# Properties predicted by machine learning for real and hypothetical materials (not simulated directly)

interface between Rh<sub>2</sub>Sb and Si(001), with interfacial H | ML-r²SCAN with HSE06 band edges (remark: this method failed a lab check) | Schottky barrier Φ<sub>n</sub>: 0.61 eV
ZrIrPdAl (F-43m) | ML-HSE06 | estimated VBM–CBM gap: 0.00 eV
gallium hafnium nitride (Ga<sub>2</sub>HfN<sub>2</sub>) (R-3m) | ML-PBEsol | estimated VBM–CBM gap: 0.00 eV
TeS2 (C2/m) | ML-optB86b-vdW | enthalpy of formation: 0.06 eV per atom
Ta-Os-Ir-Pt compound Ta<sub>2</sub>Os<sub>2</sub>Ir<sub>5</sub>Pt (C2/m) | ML-r2SCAN | estimated VBM–CBM gap: 0.00 eV
amorphous Dy<sub>0.8</sub>Pr<sub>0.2</sub>O<sub>1.09</sub>N<sub>0.27</sub> on GaN | ML-r²SCAN with hybrid band edges (remark: a learned potential made the glass; this method failed a lab check; 4f levels left out) | conduction band discontinuity (barrier for electrons): 0.99 eV
cadmium zinc selenide (CdZn<sub>3</sub>Se<sub>4</sub>) (P-43m), hydrogen interstitial defect (H<sub>i</sub>) | an ML model of the study of a defect (r²SCAN, against HSE06's band edges) (remark: further charges may be stable) | ΔE<sub>f</sub> of the defect at midgap under optimal growth conditions for its formation: 1.76 eV
a-Hf<sub>34</sub>Ge<sub>24</sub>Se<sub>42</sub> (at.%) | ML-r²SCAN with HSE06's shift (remark: a learned potential made the glass; this method failed a lab check) | estimated Tauc band gap: 1.98 eV
TmNi4Cd intermetallic (F-43m, cubic) | ML-r2SCAN | plasma frequency: 3.64 eV
LiPbAt<sub>3</sub> (P3m1) | ML-r²SCAN+rVV10 | enthalpy of formation: -0.77 eV per atom
erbium aluminum nitride (ErAl<sub>3</sub>N<sub>4</sub>) (P-43m), (110) surface | ML-r2SCAN (remark: 4f levels left out) | ionization potential: 4.56 eV
ZrTi<sub>7</sub>Ir<sub>8</sub>Pd<sub>7</sub>PtAu<sub>8</sub> (Pbcm) | ML-r2SCAN | plasma frequency: 2.78 eV
InSb/In<sub>0.1875</sub>Al<sub>0.375</sub>Ga<sub>0.4375</sub>As<sub>0.75</sub>Sb<sub>0.25</sub> heterojunction (substrate: In<sub>0.125</sub>Ga<sub>0.875</sub>As(001)) | ML-HSE06 + SOC (remark: this method failed a lab check) | barrier height for electrons going from InSb to In<sub>0.1875</sub>Al<sub>0.375</sub>Ga<sub>0.4375</sub>As<sub>0.75</sub>Sb<sub>0.25</sub>: 0.51 eV
Ca5Ge6Bi7Pd48Au7 (C2/m) | ML-r2SCAN | estimated VBM–CBM gap: 0.00 eV
Pnma CoB(210) contact on Ima2 Ba<sub>2</sub>In<sub>2</sub>O<sub>5</sub>(100) | ML-r²SCAN+rVV10 with HSE06 band edges (remark: this method failed a lab check) | Schottky barrier Φ<sub>n</sub>: 0.88 eV
Mg2In3Ga (Pmm2), neutral Mg vacancy, Mg-rich | ML-r2SCAN | formation energy E<sub>f</sub>: 0.34 eV
monolayer MoSe2 on PdTe2 | ML-r²SCAN+rVV10 | W<sub>ad</sub> (unrelaxed): 0.29 J m-2
BiS<sub>2</sub> in bilayer form | ML-r²SCAN+rVV10 (remark: this method failed a lab check) | work of separation: 0.374 J m-2
P2<sub>1</sub>2<sub>1</sub>2<sub>1</sub> BaGeO<sub>3</sub>(001)/P4<sub>2</sub>/mnm ZnF<sub>2</sub>(101) heterostructure, fit 3 | ML-r²SCAN+rVV10 with HSE06 band edges | barrier height for holes going from BaGeO<sub>3</sub> to ZnF<sub>2</sub>: 0.95 eV
C (P6<sub>3</sub>/mmc), dilute Pt impurity | ML-r²SCAN+rVV10 | solution energy relative to the elemental solute: 5.94 eV
rubidium copper cerium bromide (RbCu<sub>2</sub>CeBr<sub>6</sub>) (R-3) | ML-r²SCAN+rVV10 | hole effective mass m<sub>p</sub>*: 25.4 m_e
NbCoSi (Pnma), (101) surface | ML-r2SCAN | γ<sub>surf</sub>: 2.85 J m-2
In0.1875Al0.125Ga0.6875N/Al0.25Ga0.75N on ZnO(0001) | ML-HSE06 + SOC (remark: this method failed a lab check) | barrier height for electrons going from In<sub>0.1875</sub>Al<sub>0.125</sub>Ga<sub>0.6875</sub>N to Al<sub>0.25</sub>Ga<sub>0.75</sub>N: 0.58 eV
Pm-3n Mo3Si(110) on Fm-3m Rh(100), fit 4 | ML-r²SCAN+rVV10 (remark: this method failed a lab check) | work of separation: 5.82 J m-2